Approximate values from a learned model for materials that may not exist (not simulated directly).

ML-r2SCAN+U+rVV10 and PBEsol+U run on tetragonal Mn2WO9 (#98) finished: electronic permittivity = 6.48
ML-r²SCAN run on tetragonal NiPd5 (#123) finished: bulk modulus = 185 GPa
an ML model of a dielectric-dependent hybrid + SOC run on interface of SrHfO3 with Pb0.5Ba0.5HfO3, (001) orientation, at the in-plane lattice constant of BaZr0.75Sn0.25O3 (remark: this method failed a lab check) finished: electron barrier from the first layer into the second = -1.03 eV
ML-r2SCAN with hybrid band edges run on NbYO4/Ge gate stack (remark: a learned potential made the glass; this method failed a lab check) finished: electron barrier = 1.72 eV
ML-r²SCAN run on orthorhombic NiSi3P4 (#25) finished: formation energy = -0.27 eV per atom
ML-r2SCAN with HSE06 band edges run on YH2 on Si(110), with segregated Sn (remark: this method failed a lab check) finished: electron barrier = 0.34 eV
ML-r2SCAN+rVV10 run on 1L-WSSe (Se side down)/V(110) finished: unrelaxed work of separation = 1.49 J/m²
ML-r2SCAN+rVV10 run on amorphous Mg30Ba27Al26Zr17 oxide (remark: a learned potential made the glass) finished: Young's modulus = 82 GPa
ML-r2SCAN with HSE06 band edges run on monoclinic SiS2 (#14), substitutional Cl impurity at the S site (ClS) (remark: further charges may be stable) finished: transition level above valence band (0/-1) = 2.91 eV
ML-r²SCAN run on monoclinic Mg4ZrTi5O16 (#8) finished: hole mass = 3.9 m_e
ML-r2SCAN+rVV10 with HSE06 band edges run on tetragonal Mg2Cd3TeS4 (#119), substitutional P impurity at the S site (PS) (remark: further charges may be stable) finished: transition level above valence band (0/-1) = 0.40 eV
ML-r²SCAN run on crystalline Sc3Mo gate on HfO2 (remark: a learned potential made the glass) finished: unrelaxed work of separation = 4.28 J/m²
ML-r2SCAN+rVV10 run on triclinic SrThBr6 (#2), at 300 K finished: isotopically pure lattice thermal conductivity = 0.55 W/(m K)
ML-r²SCAN run on AlV gate on SiO2 (remark: a learned potential made the glass) finished: unrelaxed work of separation = 0.73 J/m²
an ML model of the study of adsorption in HSE06 (starting from r2SCAN's structures) run on (11-20)-oriented trigonal Hf4Mg2Cu2Si3O16 surface (#144) finished: adsorption energy of F by HSE06 = -1.76 eV
ML-r2SCAN+rVV10 with HSE06 band edges run on P-42_1c Pd4Se(001)/Pm-3m SrTiO3(100) interface (remark: this method failed a lab check) finished: electron barrier = 0.71 eV